These calculated values have been blurred a little, so none is exact

Crystal & Symmetry & Case & Functional & Remark & Association energy for S_O(0) + W_Hf(-1) → S_O–W_Hf(-1) [eV] \\
\hline
monoclinic HfO2 & P21/c & S on O's site next to W on Hf's site & approximate HSE06 & a level of S_O–W_Hf may be missing & 0.89 \\